Within ML-r²SCAN, Ba2IrPdZn6 (Fm-3m) is found to have an unscreened plasma frequency of 3.3 eV.

Sr3Cu2NiBi3Se9 (C2/c) was studied in ML-r²SCAN, where its estimated E_g equals 0.2 eV.

Within ML-r²SCAN, the (100) NbAl2Si16Mo8 surface (Pnma) is found to have an E_vac − E_F of 4.5 eV.

Mn5Si3-structured Ti5Si3(10−10) covered by Ru(0001) was studied in ML-r2SCAN+rVV10 (remark: this method failed a lab check), where its interfacial work of separation equals 5.0 J/m².

Within ML-r2SCAN with HSE06 band edges, a substitutional Mn impurity at the Ca site in orthorhombic dicalcium germanide (remark: further charges may be stable) is found to have a (+/0) donor level above the valence band of 0.0 eV.

S on the Ba site in Ba2SrPbS4 (Imma) was studied in ML-DD-RSH-CAM (remark: further charges may be stable), where its (+/0) donor level above the valence band equals 0.8 eV.

Within ML-r²SCAN, MnGa2Ge (P42/mnm) is found to have an estimated E_g of 0.0 eV.

Within ML-r²SCAN, SrZn3Ga15Ag18 (C2/m) is found to have a room-temperature resistivity of 25 μΩ·cm.

A substitutional N impurity at the O site in BaMo4O8(PO4)2 (I-42m) was studied in ML-HSE06 (remark: further charges may be stable), where its (+/0) donor level above the valence band equals 0.7 eV.

Within ML-r2SCAN+rVV10 with HSE06 band edges, tetragonal AgAlTe2(110) on top of monoclinic ZrS3(001) is found to have an E_v(AgAlTe2) - E_v(ZrS3) of 1.2 eV.

Within ML-r2SCAN+rVV10 with HSE06 band edges, the ML BiOI/PdBi2 interface (remark: this method failed a lab check) is found to have a Schottky barrier to the conduction band of -0.5 eV.

the (001) NaPd2In3 surface (Cmcm) was studied in an ML model of the study of adsorption in HSE06 (starting from r2SCAN's structures), where its ΔE_ads(CH3) at the HSE06 level equals 0.9 eV.